Within ML-r²SCAN, Ni2Ga3 on Ga2AsSb(001) is found to have an interface energy of 1.0 J/m^2. ZrGe on a CdS(10-10) substrate was studied in ML-r²SCAN, where its interface energy equals -0.3 J/m^2. Within ML-r²SCAN, VN on CdTe(001) is found to have an interface energy of 0.7 J/m^2. LaPd3 on CdTe(110) was studied in ML-r²SCAN, where its interface energy equals -0.1 J/m^2. Within ML-r²SCAN, TaPt3 on an O-terminated diamond(001) substrate is found to have an interface energy of -0.9 J/m^2. Within ML-r²SCAN, Cr3Ga on a Ge(110) substrate is found to have an interface energy of 1.5 J/m^2. Within ML-r²SCAN, TiGe2 on ZnS(001) is found to have an interface energy of 0.6 J/m^2. Within ML-r²SCAN, Cu2As on a Si(110) substrate, with Se segregation is found to have an interface energy of 0.4 J/m^2. Within ML-r²SCAN, VRh3 on a Cd2SeTe(110) substrate is found to have an interface energy of 1.0 J/m^2. Ti3Pt on an AlGaAs2(001) substrate was studied in ML-r²SCAN, where its interface energy equals 0.3 J/m^2. ScNi2Ga on a Ga2AsP(110) substrate was studied in ML-r²SCAN, where its interface energy equals 0.2 J/m^2. Within ML-r²SCAN, WIr on a Ga2AsP(110) substrate is found to have an interface energy of 1.2 J/m^2. Zr5Ge3 on Si(110) was studied in ML-r²SCAN, where its interface energy equals 0.5 J/m^2. Within ML-r²SCAN, NiP on a GaAs(001) substrate is found to have an interface energy of 1.2 J/m^2. MoB on a Ga2AsP(001) substrate was studied in ML-r²SCAN, where its interface energy equals 1.8 J/m^2. Within ML-r²SCAN, Nb on a ZnS(001) substrate is found to have an interface energy of -0.1 J/m^2.